| compound | functional | remark | conduction band offset (second layer relative to the first layer) [eV] |
|---|---|---|---|
| Y0.5Bi0.5Ga0.25Lu0.75O3–KTaO3 heterointerface, strained to BiSc0.25In0.75O3 (001) | an ML model of a dielectric-dependent hybrid+SOC | this method failed a lab check | -1.38 |
| K0.5Na0.5NbO3–Sr0.5Pb0.5Hf0.75Ti0.25O3 heterointerface, strained to SrZr0.5Hf0.5O3 (001) | an ML model of a dielectric-dependent hybrid+SOC | this method failed a lab check | 1.31 |
| PbTiO3–LaScTe3 heterointerface, strained to Ba0.5Pb0.5TiO3 (001) | an ML model of a dielectric-dependent hybrid+SOC | this method failed a lab check | 0.92 |
| PbZr0.75Ti0.25O3–YScO3 heterointerface, strained to LSAT (001) | an ML model of a dielectric-dependent hybrid+SOC | this method failed a lab check | 2.86 |